This document contains no calculations or measurements, only machine-learned estimates of what each named method would give. Some random noise has been added.

Within ML-estimated r²SCAN, the work of adhesion (energy per area to part the interface into relaxed surfaces, leaving the impurity where the energy is lower) for Ni(111) on ZnAl2O4(001) (spinel type) with oxygen at 10.8 atoms per nm² trapped beneath the film (remark: not checked against measurements) comes to 0.72 J m⁻².
Applied to bismuth on a host lattice site placed at the LaCu2-on-Ge(110) interface (remark: an idealized interface), ML-estimated r²SCAN gives the dopant segregation energy (positive if the dopant prefers the semiconductor interior to every interface site) as about -1.2 eV.
ML-estimated r²SCAN relaxed separation work for Fe(110) on RuSi(110) (caesium chloride type) with 4.2 fluorine atoms per square nanometre where the two meet (remark: not checked against measurements): about 2.05 J m⁻².
For Br on Ge's site next to Ca on Si's site in zinc-blende SiGe (F-43m, an ordered alloy), the ML-estimated HSE06 binding energy (positive if they attract) (between neutral defects) is 3.08 eV.
Applied to the Na_Si–F_i center in zinc-blende SiGe (atomically ordered alloy), ML-estimated HSE06 gives the pair binding energy (> 0 is attractive) for neutral defects as 1.6 eV.
The binding energy of the complex for neutral defects (> 0 is attractive) obtained with ML-estimated HSE06 for N at the Ge position complexed with Li at the Ge position (NGe–LiGe) in zinc-blende Si0.5Ge0.5 (F-43m, atomically ordered alloy) is 1.44 eV.
